Neural-network predictions for real and hypothetical materials (not first-principles results).

We ran ML-r2SCAN+rVV10 on amorphous Al58La30P12 oxide (remark: a learned potential made the glass) and found that its Young's modulus is 94 GPa.
When a (10-11)-oriented Mg3MoO6 surface (R-3) is calculated with ML-r2SCAN+U, the ionization potential is 6.36 eV.
We ran ML-r2SCAN+rVV10 on CsF (Pm-3m) (at 300 K) and found that its isotopically pure lattice thermal conductivity is 2.34 W/(m K).
When Zn3Mo on amorphous HfO2 with 7 O/nm² between them is calculated with ML-r2SCAN (remark: a learned potential made the glass), the unrelaxed work of separation is 2.89 J/m².
When a germanium self-interstitial (Ge(i)) in NaCa2Ge3O8(OH) (P-1) is calculated with ML-HSE06 (remark: further charges may be stable), the transition level above valence band (+1/0) is 4.14 eV.
When amorphous germanium-silicon-arsenic-selenium-sulfur (34 at.% Ge, 15 at.% Si, 13 at.% As, 30 at.% Se and 8 at.% S) is calculated with ML-HSE06 (remark: a learned potential made the glass), the predicted gap without tail states is 1.81 eV.
When amorphous germanium-selenium-sulfur (46 at.% Ge, 8 at.% Se and 46 at.% S) is calculated with ML-HSE06 (remark: a learned potential made the glass), the predicted gap without tail states is 2.18 eV.
When a (100)-oriented NaVSF4 surface (P21/c) (from the bulk band edges) is calculated with ML-HSE06, the ionization potential is 7.43 eV.
We ran ML-r2SCAN+rVV10 on a (112)-oriented Sn2AsBr surface (I-42d) and found that its surface energy is 0.30 J/m2.
We ran ML-r2SCAN+U on La2NiCoO6 (P21/c) and found that its shear modulus is 73 GPa.
When ZnAl2TiN4 (Pc) is calculated with ML-HSE06, the predicted band gap is 4.32 eV.
We ran ML-r2SCAN+rVV10 on the MoO2(010) (tugarinovite type)/Ni(001) interface (remark: this method failed a lab check) and found that its work of separation is 2.27 J/m².
We ran ML-r2SCAN on Ti in hcp Co at 900 K and found that its free energy of segregation to grain boundaries is -0.30 eV.
When ScMgGe4Zn2 (R-3m) is calculated with ML-r2SCAN, the bulk modulus is 73 GPa.
When Zr2ZnCoIr5Pt3 (P-6m2) is calculated with ML-r2SCAN, the plasma frequency is 3.44 eV.
When the ZnCdSe (Zn content 18.75%)/AlGaSb (Al content 6.25%) heterojunction grown on Zn0.5Cd0.5Te(001) is calculated with ML-HSE06+SOC (remark: this method failed a lab check), the electron barrier from the first layer into the second is 0.46 eV.
When the LaB6/diamond(001) interface is calculated with ML-r2SCAN, the interface energy is 4.23 J/m².
We ran ML-HSE06 on CaVOS2 (C2/m) and found that its predicted band gap is 0.25 eV.
We ran ML-r2SCAN on NiAs-type IrSb and found that its plasma frequency is 6.75 eV.
We ran ML-r2SCAN on ZrCu3Nb (C2/m) and found that its predicted band gap is 0.00 eV.
When cobalt-aluminum-germanium-phosphorus metallic glass (68 at.% Co, 10 at.% Al, 10 at.% Ge and 12 at.% P) is calculated with ML-r2SCAN (remark: a learned potential made the glass; the modulus is about 15% above a fully relaxed glass's), the Young's modulus is 155 GPa.
When the β-AlGaO3/β-(Al0.75In0.25)2O3 heterojunction grown on β-Al0.5Ga1.5O3(−201) is calculated with an ML model of a dielectric-dependent hybrid+SOC (remark: this method failed a lab check), the hole barrier from the first layer into the second is -0.19 eV.
We ran ML-r2SCAN on Fe4ZnAl (Cmcm) and found that its plasma frequency is 5.43 eV.
We ran ML-r2SCAN+rVV10 on NaYS2 (R-3m) and found that its hole mass is 1.04 m_e.
We ran ML-r2SCAN+U and HSE06 on ZrGaSbO6 (P42nm) and found that its electronic permittivity is 4.07.
We ran ML-r2SCAN+rVV10 on a learned potential's paths on diffusion of interstitial boron in PbB2Se4 (P21/c) (ion charge: 1, path: the easiest) and found that its migration barrier is 0.65 eV.
We ran ML-HSE06+SOC on the InGaP (In content 87.5%)/InGaAs (In content 75%) heterojunction grown on InP(001) (remark: this method failed a lab check) and found that its hole barrier from the first layer into the second is -0.47 eV.
We ran ML-r2SCAN on Ba3Ca3SbP7O25 (Pnma) and found that its static dielectric constant is 9.6.
We ran ML-r2SCAN with hybrid band edges on amorphous Hf0.9Y0.1O1.95 on GaAs (remark: a learned potential made the glass; this method failed a lab check) and found that its electron barrier is 2.07 eV.
When P vacancy in Ca3N8P14 (P21/c) is calculated with ML-HSE06 (remark: further charges may be stable), the transition level above valence band (+1/0) is 1.36 eV.
We ran ML-r2SCAN+rVV10 with HSE06 band edges on the SrHfO3(001) (orthorhombic perovskite type)/Rh(111) interface and found that its electron barrier is 2.48 eV.
When V5B2Ir (I4/mcm) is calculated with ML-r2SCAN, the formation energy is -0.63 eV/atom.